Co₅Zn (space group C2/m) by ML-GGA-PBEsol => bulk resistivity at room temperature 5.4 micro-ohm cm
Mg₂Cu₃Si (space group P4₁32) by ML-PBEsol+SOC => bulk resistivity at room temperature 13.8 micro-ohm cm
ScPdSi (space group Pnma) by ML-r²SCAN => bulk resistivity at room temperature 49 micro-ohm cm
Y4GeAs2 (space group I-42d) by ML-r²SCAN => bulk resistivity at room temperature 143 micro-ohm cm
Fe₂Ge₂IrPdRuRh (space group P1) by ML-r²SCAN => bulk resistivity at room temperature 34.7 micro-ohm cm
BaFeSn (space group P-1) by ML-r²SCAN => bulk resistivity at room temperature 155 micro-ohm cm
Mg5Hg3 (space group P63/mcm) by ML-r²SCAN => bulk resistivity at room temperature 13.7 micro-ohm cm
Tb₂NbB₆ (space group P6/mmm) by ML-r²SCAN => bulk resistivity at room temperature 14.3 micro-ohm cm